Rough figures, taken from calculations and perturbed at random

We ran approximate HSE06 on a complex of a single Mg atom replacing Si and Cl at a site normally held by C at nearest-neighbour separation in 4H-SiC (P63mc) and found that its complex binding energy, Cl_C(+2) + Mg_Si(-2) → Cl_C–Mg_Si(0) is 3.21 eV.

When a complex of nitrogen in place of one oxygen atom and substitutional yttrium on the zirconium sublattice in monoclinic ZrO2 (P21/c) is calculated with approximate HSE06, the binding energy at E_F = mid-gap is -0.28 eV.

We ran approximate HSE06 on the first-neighbour pair formed by the Sn-on-Hf substitution and one Sr atom in place of a host Hf atom in monoclinic HfO2 (P21/c) (remark: the host may rearrange around Sn_Hf–Sr_Hf(+1); a lower state of Sn_Hf–Sr_Hf(+1) may be missing; the host may rearrange around Sr_Hf(+1)) and found that its complex binding energy, Sn_Hf(0) + Sr_Hf(+1) → Sn_Hf–Sr_Hf(+1) is 0.45 eV.

When the 1NN complex of a single Mg atom replacing B with the Al_B substitutional defect in h-BN is calculated with approximate HSE06 (remark: Al_B–Mg_B(0) has rearranged away from the named sites), the neutral-state association energy is 1.17 eV.

We ran approximate HSE06 on a single Au atom replacing Si as a nearest neighbour of interstitial O in silicon and found that its E_B (neutral) is 0.37 eV.

We ran approximate HSE06 on the Zr-on-Al substitution immediately neighbouring a single Ga atom replacing Al in wurtzite AlN and found that its pair binding energy for a Fermi level at mid-gap is 0.1 eV.

We ran approximate HSE06 on Si at a site normally held by Hf paired with La occupying one Hf site at nearest-neighbour distance in zircon-type HfSiO4 (remark: the host may rearrange around La_Hf–Si_Hf(+1)) and found that its complex binding energy for total charge +1 is 1.13 eV.

When substitutional S on the O site with C at a site normally held by O as its nearest neighbour in β-Ga2O3 is calculated with approximate HSE06 (remark: the host may rearrange around C_O(+2)), the binding energy for C_O(+2) + S_O(0) → C_O–S_O(+2) is 0.11 eV.